amorphous Zr0.54Si0.46O0.858N0.761 was studied in ML-r²SCAN+rVV10 (remark: a learned potential made the glass), where its Young's modulus equals 143 GPa. GaVO4 (gallium orthovanadate) in P21/c, monoclinic was studied in ML-PBEsol, where its optical dielectric constant equals 4.07.